## YScxIn1−xO3 (x = 0.75)/KNbO3 interface on PbHf0.75Sn0.25O3(001)
an ML model of a dielectric-dependent hybrid + SOC results
remark: this method failed a lab check
valence-band offset (YSc0.75In0.25O3 minus KNbO3): -0.36 eV

## monolayer GeSe on Ru(10-10)
ML-r2SCAN+rVV10 results
energy per unit area to separate the interface into unrelaxed slabs: 3.93 J/m²

## amorphous SiO2/HfO2 with a mixed-oxide dipole layer (75% Y, 25% Pb)
ML-r2SCAN results
remark: a learned potential made the glass; this method failed a lab check; the HfO2 is largely crystalline
threshold voltage shift: -0.564 V

## ZnGeS2 in I-42d, S vacancy
ML-HSE06 results
remark: further charges may be stable
(0/-) level relative to the valence band maximum: 1.38 eV

## trigonal zirconium aluminum carbide (Zr4Al2C5) in P-3m1, (0001) face
ML-PBEsol results
specific surface energy: 1.34 J/m²

## hexagonal Y-Pt compound YPt2(10-11) surface in P6/mmm
ML-r2SCAN results
electron work function: 3.99 eV

## monoclinic strontium silver tin telluride (Sr6Ag2SnTe3) in C2/m, neutral Ag vacancy, silver chemical potential at its upper limit
ML-r2SCAN+rVV10 results
formation energy: 0.05 eV

## trigonal strontium magnesium nitride (SrMg2N2) in P-3m1, substitutional O on the N site
ML-r2SCAN with HSE06 band edges results
remark: further charges may be stable
(+/0) level relative to the valence band maximum: 2.95 eV

## rhombohedral actinium silver oxide (AcAgO2) in R-3m
ML-r2SCAN, without spin-orbit coupling, averaged at 300 K, over all directions results
direction-averaged hole mass: 2.18 m₀

## film of Nb(110) on Sc2O3(110)
ML-r2SCAN+rVV10 with HSE06 band edges results
n-type Schottky barrier: 1.50 eV

## CrO in P42/mmc
ML-HSE06 results
high-frequency dielectric constant ε_∞: 4.88

## a-Si0.8C0.2:H (20 at.% H, density 2.160 g/cm³)
ML-r2SCAN+rVV10 results
remark: a learned potential made the glass
Young's modulus of elasticity: 102 GPa

## CoRh3Ni12 in P4/mmm
ML-HSE06 results
estimated electronic band gap: 0.00 eV

## trigonal AlSiP in P3m1, substitutional Zn on the P site
ML-r2SCAN with HSE06 band edges results
remark: further charges may be stable
(0/-) level relative to the valence band maximum: 0.84 eV

## orthorhombic V2GeO4(001) surface in Pnma, from the bulk band edges
ML-r2SCAN+U results
ionization potential: 3.96 eV

## Al3Sc(111) on N-ended Ta2N(11−21) (ε-Fe2N structure)
ML-r2SCAN+rVV10 results
remark: this method failed a lab check
ideal work of separation (W_sep): 2.47 J/m²